monoclinic Ca12P3At10I5 in C2/m was studied in ML-r²SCAN+rVV10, where its SOC-corrected cohesive energy equals 3.4 eV atom⁻¹.
Within ML-r²SCAN, orthorhombic Hf3AuC in Cmcm is found to have a SOC-corrected cohesive energy of 6.6 eV atom⁻¹.
monoclinic Ca2Mo2Si2C in C2/m was studied in ML-r²SCAN, where its SOC-corrected cohesive energy equals 5.0 eV atom⁻¹.
PdNi9Al2 in P4/mmm was studied in ML-r²SCAN, where its SOC-corrected cohesive energy equals 4.6 eV atom⁻¹.
rhombohedral LaAu6 in R-3 was studied in ML-r²SCAN, where its SOC-corrected cohesive energy equals 4.1 eV atom⁻¹.
Within ML-r²SCAN, tetragonal PrZr2O2 in I4/mmm is found to have a SOC-corrected cohesive energy of 6.6 eV atom⁻¹.
rhombohedral Y4Mg2AlSn in R3m was studied in ML-r²SCAN, where its SOC-corrected cohesive energy equals 3.6 eV atom⁻¹.
tetragonal Li8Cd in I4/mmm was studied in ML-r²SCAN, where its SOC-corrected cohesive energy equals 1.7 eV atom⁻¹.
Within ML-r²SCAN, trigonal Nd7NbPt3W5 in P-31m is found to have a SOC-corrected cohesive energy of 5.8 eV atom⁻¹.
Cs6Y5HfAg3Te14 in R-3m was studied in ML-r²SCAN, where its SOC-corrected cohesive energy equals 3.7 eV atom⁻¹.
orthorhombic Y5C3As in Pbam was studied in ML-r²SCAN, where its SOC-corrected cohesive energy equals 5.8 eV atom⁻¹.
rhombohedral CaLa2SiO6 in R3 was studied in ML-r²SCAN, where its SOC-corrected cohesive energy equals 6.6 eV atom⁻¹.
orthorhombic Zn6In6Ru4PtRh in Pmn2_1 was studied in ML-r²SCAN, where its SOC-corrected cohesive energy equals 3.4 eV atom⁻¹.
monoclinic ZrTa2Te6 in C2/m was studied in ML-r²SCAN+rVV10, where its SOC-corrected cohesive energy equals 4.5 eV atom⁻¹.
Within ML-r²SCAN, rhombohedral Fe4Zn3Sb2 in R3 is found to have a SOC-corrected cohesive energy of 3.0 eV atom⁻¹.
Within ML-r²SCAN, tetragonal La2PdGa3Al4 in P-4m2 is found to have a SOC-corrected cohesive energy of 4.1 eV atom⁻¹.
rhombohedral Tl4PdPtI4Br8 in R32 was studied in ML-r²SCAN+rVV10, where its SOC-corrected cohesive energy equals 2.4 eV atom⁻¹.
CaLa2Bi3 in Immm was studied in ML-r²SCAN+rVV10, where its SOC-corrected cohesive energy equals 3.9 eV atom⁻¹.
tetragonal AgAu4Zn3 in P4/mmm was studied in ML-r²SCAN, where its SOC-corrected cohesive energy equals 2.9 eV atom⁻¹.
Within ML-r²SCAN, monoclinic TlAlGeS3 in P2_1/m is found to have a SOC-corrected cohesive energy of 3.7 eV atom⁻¹.
tetragonal CsCu2InS4 in I-4 was studied in ML-r²SCAN, where its SOC-corrected cohesive energy equals 3.4 eV atom⁻¹.
La4PtGe12 in Im-3m was studied in ML-r²SCAN, where its SOC-corrected cohesive energy equals 4.5 eV atom⁻¹.
Within ML-r²SCAN, hexagonal Hf3Ti2Al3 in P6_3/mcm is found to have a SOC-corrected cohesive energy of 5.1 eV atom⁻¹.
Within ML-r²SCAN, trigonal Hf4Cr7Cu in P-3m1 is found to have a SOC-corrected cohesive energy of 4.4 eV atom⁻¹.